Estimated by a model fitted to DFT

| Formula | Functional | Remark | Result |
|---|---|---|---|
| P63/mmc NiAs(10-10) on Pnnm RuSb2(110) | ML-estimated r2SCAN+rVV10 | this method failed a lab check: work of separation | ideal work of separation (W_sep) 1.42 J m⁻² |
| orthorhombic BaAg2(112)/hexagonal Tm(0001) interface | ML-estimated r2SCAN+rVV10 | - | ideal work of separation (W_sep) 1.99 J m⁻² |
| VC(110) covered by Pt3Sn(111) | ML-estimated r2SCAN+rVV10 | this method has passed no lab check, and failed one on pairs that react | separation work 3.69 J m⁻² |
| cubic LiZn(111)/tetragonal HfO2(101) interface | ML-estimated r2SCAN+rVV10 | this method failed a lab check: work of separation | ideal work of separation (W_sep) 1.05 J m⁻² |
| cubic Laves phase ZrW2(111)/cubic Pd3Sn(111) interface | ML-estimated r2SCAN+rVV10 | - | ideal work of separation (W_sep) 4.27 J m⁻² |
| cubic C(100)/half-Heusler LiZnN(110) interface | ML-estimated r2SCAN+rVV10 | - | ideal work of separation (W_sep) 2.54 J m⁻² |
| ZrSi2-type HfGe2(010)/rock-salt HgPo(110) interface | ML-estimated r2SCAN+rVV10 | - | ideal work of separation (W_sep) 1.65 J m⁻² |
| Cmcm YSi(111) on Pnma Pt2Ge3(100) | ML-estimated r2SCAN+rVV10 | - | ideal work of separation (W_sep) 2.67 J m⁻² |
| I4/mmm Sr2ZnN2(001) on P4/nmm BiOI(001) | ML-estimated r2SCAN+rVV10 | - | ideal work of separation (W_sep) 0.47 J m⁻² |
| cubic YZn(110)/cubic ThN(100) interface | ML-estimated r2SCAN+rVV10 | - | ideal work of separation (W_sep) 1.73 J m⁻² |
| fcc Au(111)/rhombohedral RbTbS2(10-14) interface | ML-estimated r2SCAN+rVV10 | this method failed a lab check: work of separation | ideal work of separation (W_sep) 0.76 J m⁻² |
| Pm-3m PdCu3(100) on P6/mmm BaAg5(11-21) | ML-estimated r2SCAN+rVV10 | - | ideal work of separation (W_sep) 2.44 J m⁻² |
| Pm-3m YbPd(111) on P63/mmc Nb2AlC(0001) | ML-estimated r2SCAN+rVV10 | - | ideal work of separation (W_sep) 3.36 J m⁻² |
| tetragonal W5Si3(100)/hexagonal WN(0001) interface | ML-estimated r2SCAN+rVV10 | - | ideal work of separation (W_sep) 3.98 J m⁻² |
| cubic ThN(100)/bcc Cs(110) interface | ML-estimated r2SCAN+rVV10 | - | ideal work of separation (W_sep) 0.33 J m⁻² |
| Cmcm LaRh(001) on R32 Ni3S2(01-12) | ML-estimated r2SCAN+rVV10 | - | ideal work of separation (W_sep) 2.74 J m⁻² |
| Pm-3m YAg(110) on Pna21 LiB3O5(100) | ML-estimated r2SCAN+rVV10 | this method failed a lab check: work of separation | ideal work of separation (W_sep) 1.43 J m⁻² |
| α-Al(100)/413 MAX phase AlTi4N3(0001) interface | ML-estimated r2SCAN+rVV10 | - | ideal work of separation (W_sep) 4.26 J m⁻² |
| hexagonal Nb5N6(10-10)/CsCl-type PrHg(100) interface | ML-estimated r2SCAN+rVV10 | - | ideal work of separation (W_sep) 3.67 J m⁻² |
| Fm-3m LiF(100) on Pa-3 RuTe2(110) | ML-estimated r2SCAN+rVV10 | - | ideal work of separation (W_sep) 0.2 J m⁻² |
| tetragonal TiAl3(001)/tetragonal Hf2Si(211) interface | ML-estimated r2SCAN+rVV10 | - | ideal work of separation (W_sep) 3.42 J m⁻² |
| P-62m Pd2Ge(11-21) on F-43m GaN(110) | ML-estimated r2SCAN+rVV10 | this method failed a lab check: work of separation | ideal work of separation (W_sep) 1.92 J m⁻² |
| Mg(0001) on Ti-ended TiB2(0001) (aluminium diboride structure) | ML-estimated r2SCAN+rVV10 | this method has passed no lab check, and failed one on pairs that react | separation work 2.74 J m⁻² |
| orthorhombic PtSi(100)/orthorhombic FeSe2(010) interface | ML-estimated r2SCAN+rVV10 | this method failed a lab check: work of separation | ideal work of separation (W_sep) 1.46 J m⁻² |